Estimates, from a fitted model

For each compound: ML-estimated energy of formation [eV atom⁻¹]; ML-estimated rigidity [GPa]; ML-estimated Debye temperature [K]; ML-estimated atomic volume [Å³]
OP2Ti2 = -1.6, 45, 400, 15.84
Mo2Sc = -0.06, 57, 350, 17.98
Tm0.2Gd0.8Ag = -0.29, 26, 190, 24.1
Fe3Mn = 0.01, 80, 450, 11.93
FeI3 (ferric iodide) = -0.30, 7.8, 120, 35.6
LiS3Se2Y3 = -2.2, 29, 280, 23.7
ScI3 = -1.4, 9, 130, 38.3
FeNi2 = -0.08, 80, 450, 11.31
Ag4C3O11W = -1.2, 16, 230, 12.38
TbOF = -4.2, 70, 410, 13.45
Tb2MgO4 = -3.6, 78, 450, 12.97
Al2NaO5Sm = -3.3, 80, 580, 11.18
KNiN = -0.14, 21, 290, 19.83
Ni8Ir = -0.01, 90, 420, 11.37
EuO8Rb2VW = -2.7, 26, 270, 17.14
EuFe2 = 0.00, 35, 250, 17.47